Estimates for ideal, clean interfaces

trigonal BiPO₄(101̄0)/zircon-type TbAsO₄(100) stack; ML-estimated r2SCAN+rVV10; interfacial work of separation: 1.02 J/m2
orthorhombic YSi(111)/fcc Pd(110) stack; ML-estimated r2SCAN+rVV10; interfacial work of separation: 3.94 J/m2
Ba(110) on Nb₂O₅(110) (B-type pentoxide structure); ML-estimated r2SCAN+rVV10 (remark: this method failed a lab check: a work of adhesion's change between two substrates); interfacial work of separation: 2.16 J/m2
hexagonal Be(0001)/γ-AgI(100) stack; ML-estimated r2SCAN+rVV10 (remark: this method failed a lab check: work of separation); interfacial work of separation: 0.66 J/m2
Pm-3m CuAu3(100) on I23 Bi12GeO20(110); ML-estimated r2SCAN+rVV10 (remark: this method failed a lab check: work of separation); interfacial work of separation: 0.97 J/m2
Cd(0001) on KCl(001) (rock salt structure); ML-estimated r2SCAN+rVV10 (remark: this method failed a lab check: a work of adhesion's change between two substrates); interfacial work of separation: 0.28 J/m2
P42/mnm IrO2(110) on P-3m1 PtSe2(0001); ML-estimated r2SCAN+rVV10; interfacial work of separation: 0.82 J/m2
Pm-3m BaMoO3(111) on Pm-3n V3Sb(100); ML-estimated r2SCAN+rVV10; interfacial work of separation: 2.96 J/m2